Surrogate-model predictions for materials that may not exist:

Crystal & Theory & Free energy change per solute atom on segregation from the bulk to grain boundaries [eV] \\
\hline
Co(N) alloy at 650 K & ML-DFT (r2SCAN) & -0.62 \\
Al(Y) alloy at 850 K & ML-DFT (r2SCAN) & -0.90 \\
Ru in Mo at 550 K & ML-DFT (r2SCAN) & -0.96 \\
Ni(Si) alloy at 800 K & ML-DFT (r2SCAN) & -0.39 \\